Machine-learning estimates for materials that may not exist:

* hexagonal Pm (0001)/monoclinic Cu$_2$GeSe$_3$ (010) contact: ML-r2SCAN+rVV10 with HSE06 band edges (remark: this method failed a lab check; 4f levels left out) n-type SBH -0.15 eV
* tetragonal ZrSiS (001)/triclinic In$_4$Sn$_3$O$_{12}$ (001) contact: ML-r2SCAN+rVV10 with HSE06 band edges (remark: this method failed a lab check) n-type SBH -0.48 eV
* hexagonal YGa$_2$ (10$\bar{1}$1)/cubic CaS (100) contact: ML-r2SCAN+rVV10 with HSE06 band edges (remark: this method failed a lab check) n-type SBH 0.76 eV
* cubic Co$_2$MnGa (100)/trigonal Sm$_2$O$_2$S (01$\bar{1}$1) contact: ML-r2SCAN+rVV10 with HSE06 band edges (remark: this method failed a lab check; 4f levels left out) n-type SBH 1.17 eV
* fcc Pb (100)/cubic Li$_2$Te (111) contact: ML-r2SCAN+rVV10 with HSE06 band edges (remark: this method failed a lab check) n-type SBH 1.66 eV
* tetragonal Ta$_5$Ge$_3$ (211)/hexagonal Li$_3$P (0001) contact: ML-r2SCAN+rVV10 with HSE06 band edges (remark: this method failed a lab check) n-type SBH -0.09 eV
* P4/mmm MnAl(001) on P-4m2 AlInAs2(100) [zincblende (110)]: ML-r2SCAN+rVV10 with HSE06 band edges (remark: this method failed a lab check) n-type SBH 0.48 eV
* Fd-3m LiGa(110) on Imma Zn2SnO4(010) [spinel (110)]: ML-r2SCAN+rVV10 with HSE06 band edges (remark: this method failed a lab check) n-type SBH 0.04 eV
* cubic Sr$_3$SnO (111)/cubic MgS (100) contact: ML-r2SCAN+rVV10 with HSE06 band edges (remark: this method failed a lab check) n-type SBH 0.59 eV
* MAX-phase Ti$_2$AlN (0001)/tetragonal BiOF (001) contact: ML-r2SCAN+rVV10 with HSE06 band edges (remark: this method failed a lab check) n-type SBH 0.99 eV
* CsCl-type LiTl (110)/C-type Dy$_2$O$_3$ (110) contact: ML-r2SCAN+rVV10 with HSE06 band edges (remark: this method failed a lab check; 4f levels left out) n-type SBH 1.48 eV
* fcc Pd (100)/antiperovskite Na$_3$OCl (100) contact: ML-r2SCAN+rVV10 with HSE06 band edges (remark: this method failed a lab check) n-type SBH 1.05 eV
* P63/mmc AuSn(10-10) on Pnma SrZrO3(010), fit 2: ML-r2SCAN+rVV10 with HSE06 band edges (remark: this method failed a lab check) n-type SBH 1.64 eV
* cubic BaMoO$_3$ (111)/orthorhombic PbZrO$_3$ (001) contact: ML-r2SCAN+rVV10 with HSE06 band edges (remark: this method failed a lab check) n-type SBH 0.24 eV
* cubic HfRu (110)/chalcopyrite MgGeAs$_2$ (110) contact: ML-r2SCAN+rVV10 with HSE06 band edges (remark: this method failed a lab check) n-type SBH 0.50 eV
* AlB2-type YSi$_2$ (10$\bar{1}$0)/tetragonal InGaP$_2$ (100) [zincblende (110)] contact: ML-r2SCAN+rVV10 with HSE06 band edges (remark: this method failed a lab check) n-type SBH 0.81 eV